Formula; Symmetry; Method; Vibrational Helmholtz free energy at 50 K [meV per atom]
Fe5B2S; No. 140; ML-DFT (r2SCAN); 56.5